Surrogate-model predictions for known or invented materials (not simulated directly)

When B_Ba in Ba2Sc2(As2O5)(AsO3)2 [C2/c] is calculated with ML-DD-RSH-CAM (remark: further charges may be stable), the (0/1-) level relative to the valence band maximum is 4.04 eV.